## ZnBi2Sr2S3O12 [Cm]
ML-r²SCAN results
remark: without LO-TO splitting
ω_max(Γ): 1001 cm^-1

## Au4SnP10 [R3m]
ML-r²SCAN results
remark: without LO-TO splitting
ω_max(Γ): 492 cm^-1

## RhBa3N3 [P63/m]
ML-r2SCAN+U results
remark: without LO-TO splitting
ω_max(Γ): 665 cm^-1

## AlBiCl6 [R3]
ML-r2SCAN+rVV10 results
remark: without LO-TO splitting
ω_max(Γ): 420 cm^-1